Neural-network predictions for materials that may not exist.

ML-HSE06 hybrid DFT run on CsNa2Sc(SbO4)2 (space group P-3m1) finished: predicted bandgap = 4.51 eV
ML-r2SCAN with HSE06 band edges run on VB on top of AlSb(001) (remark: this method failed a lab check) finished: electron barrier height = 0.99 eV